Neural-network predictions for real and hypothetical materials (not simulated directly).

ML-r²SCAN gives Ba2GeO4 (P63/mmc) (at 300 K) a lattice thermal conductivity without isotope scattering of 1.44 W/mK.
ML-r2SCAN with HSE06 band edges predicts that TaTe2 on Ge(111) (remark: this method failed a lab check) has an n-type barrier height of 0.57 eV.
ML-r²SCAN gives Sr2AgGeO6 (C2/m) an effective mass of holes of 2.43 mₑ.
ML-r2SCAN+rVV10 gives the Sn-terminated 211 MAX-structured Ti2SnC(0001)/Au(001) interface (remark: this method failed a lab check) a work of separation (WoS) of 2.19 J/m2.
ML-r2SCAN+rVV10 with HSE06 band edges predicts that R-3m NaInSe2(10-14) on Fm-3m BaSe(100) has a valence band step from BaSe to NaInSe2 of -0.10 eV.
ML-r²SCAN predicts that SrGaH4I (C2/m) has an electron band mass of 0.64 mₑ.
ML-r²SCAN predicts that LaCuPtGe2 (P4/nmm) has a Drude plasma energy ħΩ_p of 4.84 eV.
ML-r²SCAN gives Y2FeGe3 (Cm) a Drude plasma energy ħΩ_p of 1.86 eV.
ML-r²SCAN predicts that Ba2MnGaS5 (P1) has an effective mass of holes of 4.5 mₑ.
ML-r²SCAN gives Dy4Si2O7S3 (I41/amd) an enthalpy of formation of -3.19 eV per atom.
ML-r2SCAN+rVV10 with HSE06 band edges predicts that P-6m2 MoP(10-11) on C2/m Ga4GeO8(20-1) (remark: this method failed a lab check) has an n-type barrier height of 0.15 eV.
ML-r2SCAN with HSE06's shift predicts that amorphous 72.6SiO2·19Li2O·8.3CaO (remark: a learned potential made the glass; this method failed a lab check) has a predicted optical gap E_opt from Tauc extrapolation of 6.70 eV.
ML-r2SCAN+rVV10 with HSE06 band edges gives monolayer ZrS2 on V(110) (remark: this method failed a lab check) an n-type barrier height of 0.66 eV.
ML-PBEsol+SOC predicts that NbRu2 (P6222) has a bulk resistivity at room temperature of 48 μΩ-cm.
ML-r²SCAN gives LiZnTi(PO4)3 (R3c) an electron band mass of 12.4 mₑ.
ML-HSE06+SOC gives the AlxGa1−xN (x = 0.5625)/In0.125Al0.375Ga0.5N heterojunction, strained to GaN (0001) (remark: this method failed a lab check) a conduction band step from Al0.5625Ga0.4375N to In0.125Al0.375Ga0.5N of -0.62 eV.
ML-r²SCAN gives KAlGe (P4/nmm) a bulk resistivity at room temperature of 90 μΩ-cm.
ML-HSE06 predicts that Mg2RhP (P21/m) has a predicted energy gap of 0.00 eV.
an ML model of the study of adsorption in HSE06 (starting from r2SCAN+rVV10's structures) gives a (010) slab of ordered CsRbZn1.5Cd1.5Te4 (P212121) a ΔE_H* (HSE06) of 1.40 eV.
ML-r²SCAN predicts that the (100) surface of NAl (Pnnm) has a surface energy per unit area of 2.20 J/m2.
ML-r²SCAN predicts that Ta4GeAl (P4/mcc) has a B_0 of 202 GPa.
ML-r²SCAN predicts that Ni6Pd9Pt10Rh10 (P4/mmm) has a shear modulus of 94 GPa.
ML-r²SCAN gives the Rh3Se8/InGaAs2(001) interface an interfacial energy of 0.52 J/m2.
ML-r²SCAN predicts that Ba3Sr2Pd3Pt4 (R-3m) has a Drude plasma energy ħΩ_p of 1.90 eV.
ML-r²SCAN gives Na2CGe2O7 (P21/m) an electron band mass of 0.55 mₑ.
ML-r2SCAN+rVV10 gives MnSn3Ge4Se16 (P4mm) a predicted energy gap of 0.00 eV.
ML-HSE06+SOC gives the GaAs1−xPx (x = 0.625)/InxAl1−xP (x = 0.625) heterojunction, strained to AlP (001) (remark: this method failed a lab check) a conduction band step from GaAs0.375P0.625 to In0.625Al0.375P of -0.36 eV.
an ML model of a dielectric-dependent hybrid+SOC predicts that the β-(AlxGa1−x)2O3 (x = 0.375)/β-Al1.5In0.25Ga0.25O3 heterojunction, strained to β-Al0.5In0.5GaO3 (−201) (remark: this method failed a lab check) has a conduction band step from β-Al0.75Ga1.25O3 to β-Al1.5In0.25Ga0.25O3 of 0.45 eV.
ML-r2SCAN+rVV10 predicts that P63/mmc Pr(0001) on I41/amd Zn2NF(001) (remark: this method failed a lab check) has a work of interfacial separation of 2.17 J/m2.
ML-HSE06 predicts that RbRuO4 (P2/m) has a predicted energy gap of 1.81 eV.
ML-r2SCAN with HSE06's shift gives a-Zr0.71B0.29O0.778N0.718 (remark: a learned potential made the glass; this method failed a lab check) a predicted optical gap E_opt from Tauc extrapolation of 3.25 eV.
ML-r²SCAN gives SnTePS2 (Cm) a total (electronic + ionic) dielectric constant of 32.8.